Properties predicted by machine learning for real and hypothetical materials

[ML-r²SCAN+rVV10] a-S0.8Ge0.2 (remark: a learned potential made the glass): Young's modulus E = 11 GPa
[ML-r²SCAN+rVV10] a-Na0.74Hf0.26O0.89 (remark: a learned potential made the glass): mass per unit volume = 4.9 g cm⁻³
[ML-r²SCAN] SrCu3Ti4O12 (space group Im-3): formation enthalpy = -2.6 eV atom⁻¹
[ML-r²SCAN+rVV10] Ag7NbS6 (space group Pc), neutral Ag vacancy, Ag-rich: defect formation energy = 0.7 eV